ML estimates

amorphous SiO2/HfO2 with an oxide layer of 75% Y and 25% In by ML-r2SCAN (remark: a learned potential made the glass; this method failed a lab check; the HfO2 is largely crystalline) => ΔVth -0.330 V
NiSiO4 (Cm) by ML-r2SCAN+U => bulk modulus 45.1 GPa
barium orthophosphate (Ba₃(PO₄)₂) (R-3m), Pm_Ba by ML-HSE06 (remark: further charges may be stable; 4f levels left out) => (+1/0) CTL above the VBM 5.96 eV
Pb(111)/Sn-terminated Ti₂SnC(0001) interface by ML-r2SCAN+rVV10 (remark: this method failed a lab check) => ideal work of separation (W_sep) 1.11 J m-2
CaCd₂F₆ (calcium cadmium fluoride) (P4₂/mnm), (1 0 0) face, from the bulk band edges by ML-HSE06 => E_vac − E_VBM 10.13 eV
LiF(100)/NaHoS₂(10-14) heterointerface, lattice match 2 by ML-r2SCAN+rVV10 with HSE06 band edges (remark: 4f levels left out) => valence band offset ΔEv (positive if lower in NaHoS₂) -4.87 eV
amorphous silicon lanthanum oxynitride (La/(Si+La) = 0.15, N/(N+O) = 0.05) by ML-r2SCAN (remark: a learned potential made the glass) => predicted Eg including tail states 3.96 eV
ZnLaON (P2/m), temperature: 300 by ML-r2SCAN => isotopically pure average lattice thermal conductivity at 300 K (r2SCAN, BTE) 6.1 W m⁻¹ K⁻¹
amorphous yttrium silicon tantalum oxynitride (Si/(Y+Si+Ta) = 0.41, Ta/(Y+Si+Ta) = 0.05, N/(N+O) = 0.34) by ML-r2SCAN (remark: a learned potential made the glass) => ΔEf -2.72 eV atom⁻¹
amorphous Ge₀.₂₂Te₀.₇₈ by ML-HSE06 (remark: a learned potential made the glass) => predicted Eg (without band tails) 1.24 eV
interface of LaInO₃ with BaTiO₃, pseudomorphic on SrHfO₃(001) by an ML model of a dielectric-dependent hybrid + spin-orbit coupling (remark: this method failed a lab check) => valence band offset ΔEv (positive if lower in BaTiO₃) -0.23 eV
CuSi₂BN₄ (Pmn2₁), Be_B by an ML model of the study of a defect (r2SCAN, against HSE06's band edges) (remark: further charges may be stable) => defect formation energy for a midgap Fermi level, minimized over the allowed atomic chemical potentials -0.83 eV